| crystal | theory | work of separation without relaxation [J/m2] |
|---|---|---|
| single-layer BiOI in contact with TiTe2 | ML-r2SCAN+rVV10 | 0.2 |
| single-layer PdS2 in contact with CoSi2(110) | ML-r2SCAN+rVV10 | 1.7 |
| single-layer PbI2 in contact with VTe2 | ML-r2SCAN+rVV10 | 0.2 |
| single-layer antimonene in contact with Os(10-10) | ML-r2SCAN+rVV10 | 3.1 |
| monolayer GaS on Ti(10-11) | ML-r2SCAN+rVV10 | 6.3 |
| single-layer SnO in contact with Hf(10-10) | ML-r2SCAN+rVV10 | 2.3 |
| single-layer Bi2Te3 in contact with RuAl(110) | ML-r2SCAN+rVV10 | 2.3 |
| single-layer WSe2 in contact with Au(111) | ML-r2SCAN+rVV10 | 0.6 |
| single-layer PtSe2 in contact with CoSi2(111) | ML-r2SCAN+rVV10 | 0.7 |
| monolayer BiOBr on TaS2 | ML-r2SCAN+rVV10 | 0.2 |
| single-layer h-BN in contact with RuAl(110) | ML-r2SCAN+rVV10 | 0.4 |
| single-layer Bi2Te3 in contact with Pd(110) | ML-r2SCAN+rVV10 | 2.6 |
| single-layer BiOCl in contact with Sb(0001) | ML-r2SCAN+rVV10 | 0.2 |
| monolayer α-In2Se3 (octahedral In down) on Mg(0001) | ML-r2SCAN+rVV10 | 3.4 |
| single-layer ZrS3 in contact with Al(100) | ML-r2SCAN+rVV10 | 0.7 |
| single-layer phosphorene in contact with ZrSiSe | ML-r2SCAN+rVV10 | 0.3 |
| single-layer ZrS3 in contact with Sc(0001) | ML-r2SCAN+rVV10 | 6.3 |
| single-layer InSe in contact with W(110) | ML-r2SCAN+rVV10 | 4.2 |
| single-layer MoS2 in contact with CoSi2(111) | ML-r2SCAN+rVV10 | 0.4 |
| single-layer PdSe2 in contact with Mg(10-10) | ML-r2SCAN+rVV10 | 2.6 |
| single-layer GaTe in contact with Pd(111) | ML-r2SCAN+rVV10 | 1.4 |
| single-layer WSi2N4 in contact with 1T-TaSe2 | ML-r2SCAN+rVV10 | 0.3 |
| single-layer PdS2 in contact with Ir(100) | ML-r2SCAN+rVV10 | 2.7 |
| single-layer BiOCl in contact with RuO2(110) | ML-r2SCAN+rVV10 | 0.4 |
| single-layer SnO in contact with W(110) | ML-r2SCAN+rVV10 | 1.9 |
| single-layer ZrS2 in contact with IrO2(110) | ML-r2SCAN+rVV10 | 0.4 |
| monolayer ZrSe2 on 1T-TaSe2 | ML-r2SCAN+rVV10 | 0.3 |
| single-layer h-BN in contact with HfSiS | ML-r2SCAN+rVV10 | 0.3 |
| single-layer α-In2Se3 (octahedral In down) in contact with NbSe2 | ML-r2SCAN+rVV10 | 0.2 |
| single-layer MoTe2 in contact with ZrSiS | ML-r2SCAN+rVV10 | 0.3 |
| monolayer h-BN on Re(0001) | ML-r2SCAN+rVV10 | 0.9 |